These calculated values have been blurred a little, so none is exact.

When Zn0.125Cd0.4375Mg0.4375S/ZnS0.3125Se0.5Te0.1875 on GaAs(001) is treated with approximate HSE06+SOC, the conduction band offset ΔEc (positive if lower in the first layer) is -0.05 eV.
What does approximate hybrid DFT (HSE06) give for the barrier to migration along the (0 0 1) plane of K interstitial migration in Al2O3 (R-3c, rhombohedral, corundum, +1 charge state)? about 2.8 eV.
The E_mig for 3D diffusion obtained with approximate hybrid DFT (HSE06) for Al interstitial migration in CdTe (F-43m, cubic, zinc-blende, +1 charge state) is about 0.92 eV.
Approximate hybrid DFT (HSE06) puts the metastable double acceptor level (-2/-1) above Ev for a complex of Ga on the Zr site and Al on the Zr site in monoclinic O2Zr (P2_1/c, monoclinic) at 1.01 eV.
Estimated electron Schottky barrier shift ΔφBn for P substituting for Si in plane 3 (site 1, 4 Si neighbors) at the a-Ti0.33Si0.67/Si interface, sample 4 (approximate r2SCAN (Ansatz, unrelaxed)): -0.71 eV.
The approximate hybrid DFT (HSE06) prediction for the highest saddle-point energy for solute jumps of vacancy-mediated In diffusion on the Ti sublattice in O2Ti (I4_1/amd, tetragonal, anatase, -5 charge state) (remark: The guest and the vacancy have formal charges of one sign, so they may repel, and be kept together only by the definition) is about 2.1 eV.
